{"compound": "Ba₂₂Mg₁₄SiTeO₄₁", "space_group": "P1̄", "method": "ML-r²SCAN", "ΔEf [eV atom⁻¹]": -2.8}
{"compound": "Zr₃AlC", "space_group": "Cmcm", "method": "ML-GGA-PBEsol", "ΔEf [eV atom⁻¹]": -0.6}